ML-r²SCAN with HSE06 band edges predicts that ErSb on an AlGaN2(10-10) substrate (remark: this method failed a lab check; 4f levels left out) has an electron barrier of 1.72 eV.
ML-r²SCAN with HSE06 band edges predicts that CuSe2 on a Si(111) substrate, with Ca segregation (remark: this method failed a lab check) has an electron barrier of 0.35 eV.
ML-r²SCAN with HSE06 band edges gives Zr5Si3 on ZnO(0001) (remark: this method failed a lab check) an electron barrier of -0.74 eV.
ML-r²SCAN with HSE06 band edges predicts that YGe on ZnS(110) (remark: this method failed a lab check) has an electron barrier of 0.98 eV.